Furthermore, SiBi2 exhibits an ML-estimated melting point of 613 kelvin.
Furthermore, Cs2KInF6 exhibits an ML-estimated melting point of 1483 kelvin.